Machine-learning estimates, not calculations

| Formula | Case | Functional | Migration barrier [eV] |
|---|---|---|---|
| ZrO2 | B interstitial in the -1 charge state, monoclinic | surrogate HSE06 | 1.76 |